Neural-network predictions for possibly hypothetical materials (not calculations):

[ML-DFT-r2SCAN] tetragonal PdMo3Zr4 [#123]: incompressibility = 155 GPa
[ML-r2SCAN+rVV10 with HSE06 band edges] NaBr(100)/SrZrN2(10-14) stack: VBO (NaBr − SrZrN2) = -3.0 eV